These calculated values have been blurred a little, so none is exact

Compound  Space group  System  Theory  Remark  Transition level above valence band (+1/-1) [eV]
monoclinic HfO2  P21/c  Mg substituting for Hf next to a Nb_Hf substitution  approximate HSE06  the host may rearrange around Mg_Hf–Nb_Hf(+1)  1